Estimated by a model fitted to DFT

compound & theory & remark & result \\
\hline
Au(001) on Ti-ended Ti5Si3(10−11) (Mn5Si3 structure) & ML-predicted r2SCAN+rVV10 & this method has passed no lab check, and failed one on pairs that react & reversible work per unit area to separate the interface into two free surfaces 3.66 J/m2 \\
C2/m As2Te3(201) on I4/mmm SrO2(001) & ML-predicted r2SCAN+rVV10 & - & work per unit area to separate the interface into two free surfaces 0.22 J/m2 \\
tetragonal YSi₂ (103)/rhombohedral Ni₃S₂ (213̄1) stack & ML-predicted r2SCAN+rVV10 & - & work per unit area to separate the interface into two free surfaces 1.4 J/m2 \\
monoclinic ZrTe₃ (101̄)/α-CaF₂ (110) stack & ML-predicted r2SCAN+rVV10 & this method failed a lab check: work of separation & work per unit area to separate the interface into two free surfaces 0.33 J/m2 \\
trigonal Ta₂C (0001)/cubic Laves phase YRh₂ (111) stack & ML-predicted r2SCAN+rVV10 & - & work per unit area to separate the interface into two free surfaces 4.04 J/m2 \\
Pnma Ir2Si(010) on Fm-3m HfB12(100) & ML-predicted r2SCAN+rVV10 & - & work per unit area to separate the interface into two free surfaces 4.46 J/m2 \\
Pb (001)/ZnAl₂O₄ (001) (spinel type) interface & ML-predicted r2SCAN+rVV10 & this method failed a lab check: a work of adhesion's change between two substrates & reversible work per unit area to separate the interface into two free surfaces 0.41 J/m2 \\
tetragonal RbAlF₄ (111)/tetragonal Ca₂ZnN₂ (001) stack & ML-predicted r2SCAN+rVV10 & - & work per unit area to separate the interface into two free surfaces 0.7 J/m2 \\
cubic PtSn₂ (110)/monoclinic BiO₂ (111̄) stack & ML-predicted r2SCAN+rVV10 & this method failed a lab check: work of separation & work per unit area to separate the interface into two free surfaces 1.6 J/m2 \\
cubic KBr (100)/trigonal CaMg₂Bi₂ (101̄1) stack & ML-predicted r2SCAN+rVV10 & - & work per unit area to separate the interface into two free surfaces 0.34 J/m2 \\
orthorhombic MgSiN₂ (010)/orthorhombic SrCaGe (001) stack & ML-predicted r2SCAN+rVV10 & - & work per unit area to separate the interface into two free surfaces 1 J/m2 \\
tetragonal NbAs (001)/cubic Nb₃Sn (110) stack & ML-predicted r2SCAN+rVV10 & - & work per unit area to separate the interface into two free surfaces 4.72 J/m2 \\